crystal; method; remark; n-type barrier height [eV]
monolayer MoS₂ in contact with TiS₂; ML-r²SCAN+rVV10 with HSE06 band edges; this method failed a lab check; 1.61
monolayer phosphorene in contact with Hf(0001); ML-r²SCAN+rVV10 with HSE06 band edges; this method failed a lab check; 0.79
monolayer GeS in contact with 1T-TaSe₂; ML-r²SCAN+rVV10 with HSE06 band edges; this method failed a lab check; 1.81
monolayer ZrNCl on Re(0001); ML-r²SCAN+rVV10 with HSE06 band edges; this method failed a lab check; 0.08